A machine-learned model estimated all of the following values to approximate the stated functional; they are not calculations or measurements. Some random noise has been added.

The segregation energy (minimum dopant energy over interface sites minus its energy within the semiconductor) obtained with ML-estimated r2SCAN for the F_i defect at the interface of Si(111) with an overlayer of VN (rock salt) (remark: an idealized interface) is about -0.8 eV.
For TiN(001) on PtSi(011) (MnP structure) with 0.58 ML of C trapped beneath the film (remark: this method has passed no lab check, and failed one on pairs that react), ML-estimated r2SCAN+rVV10 gives the work of adhesion (energy per area to part the interface into relaxed surfaces, leaving the impurity where the energy is lower) as 0.6 J/m².
The ML-estimated HSE06 number for the binding energy (energy released when two neutral defects form a neutral pair) of Fe substituting for Ge next to the N interstitial in Ge (Fd-3m) is about 1.71 eV.
With the ML-estimated HSE06 functional, the neutral-pair binding energy for interstitial C and substitutional Ge on the Zn site on neighbouring sites in zinc-blende ZnTe works out to 2.13 eV.
ML-estimated HSE06 attachment energy (one extra neutral interstitial joining a neutral cluster, positive if bound) for Si (Fd-3m) containing C at an interstitial site attached to a vacant site bordered by four Te in substitutional positions: 1.0 eV.
Within the ML-estimated r2SCAN approximation, the interfacial segregation energy (energy at the preferred interface site, taking the semiconductor interior as zero) for a single B atom replacing Si sitting between the YIr film and the Si(001) surface (remark: an idealized interface) takes the value about -0.53 eV.
The ML-estimated HSE06 result for the binding energy (separated minus paired, all defects neutral) of the nearest-neighbour configuration of S on the N sublattice and substitutional Hf on the B site in BN (F-43m) is -0.17 eV.
The neutral-pair binding energy for interstitial Cu immediately neighbouring a substitutional Fe atom in Si (Fd-3m), according to ML-estimated HSE06, is 2.04 eV.
In ML-estimated HSE06, the interstitial detachment energy (cost of moving the added interstitial far from the cluster, all species neutral) associated with the complex formed when a single S interstitial joins a monovacancy with two Se substituted in its first shell in Ge is 3.0 eV.
Next is S at an interstitial site in the interfacial region of Ni2Si/Ge(111) (remark: an idealized interface), where ML-estimated r2SCAN puts the interfacial segregation energy at -2.4 eV.
The best-site segregation energy for the W (bcc)/Ge(110) heterointerface hosting a substitutional Si atom (remark: an idealized interface), according to ML-estimated r2SCAN, is -0.5 eV.
For the defect binding energy (pair and separate parts all uncharged, positive means bound) of the nearest-neighbour configuration of an extra Ag atom between lattice sites and Nb on a host lattice site in C, ML-estimated HSE06 yields 2.15 eV.
The ML-estimated HSE06 pairwise binding energy for α-quartz SiO2 containing Li at a site normally held by Si and As on the O sublattice as nearest neighbours (remark: all defects neutral) is 8.4 eV.
Next is hafnon, HfSiO4 with the Fe_Si substitutional defect sitting right next to a single Bi atom replacing Si, where ML-estimated HSE06 puts the binding energy (drop in energy from two distant neutral defects to one neutral pair) at 5.1 eV.
With ML-estimated r2SCAN, the relaxed separation work for the Ir(111)/Ta2O5(110) (B-type pentoxide structure) interface after the addition of C at a coverage of 3/4 ML (remark: not checked against measurements) is 0.4 J/m2.
